Estimates, from a fitted model

Columns: ML-estimated lattice thermal conductivity [W m⁻¹ K⁻¹]; ML-estimated volume per atom [Å³]; ML-estimated volume modulus [GPa]
CoAs2.23P0.77 is 16.3 16.38 140
Zr5SSb3 is 3.19 20.8 120
CdNa2Se2 is 1.25 25.4 30
Na3YBi2 is 1.20 28.4 33
Ta0.81Co0.98Mn0.02Sb is 2.89 17.71 150
GeSbTe3 is 0.75 31.3 35
Eu0.94Ba0.06AgSb (No. 62) is 0.84 27.5 44
V2GaI (Fm-3m) is 6.1 19.17 67
Ca0.833Nd0.147Fe4Sb12.08 is 1.41 22.4 90
GdCd2Bi2 is 1.69 29.2 46
Ba3AsP2 (No. 189) is 1.62 33.6 37
Eu5Zn2P6 is 1.85 24.2 61
CaEu4Mg2Zn2Sb6 is 1.01 29.0 40
Pb0.99Nb0.01Se is 1.73 28.7 52
TiTeS is 3.72 23.0 34
La0.75Gd0.25Sc0.88Sb (No. 139) is 3.04 27.8 62
ErSnSe is 3.04 25.3 64
PrTeI is 1.17 37.5 28
ZnSi4Ag2Pt3 is 2.04 15.49 150
AlGeTe3 is 1.52 29.6 34
CuGePd (No. 216) is 1.55 13.99 140
RhClSb6 is 1.65 27.6 57
Ta3GeS6 (No. 193) is 5.1 19.32 78
Ag2BiCsSe3 is 0.296 29.1 24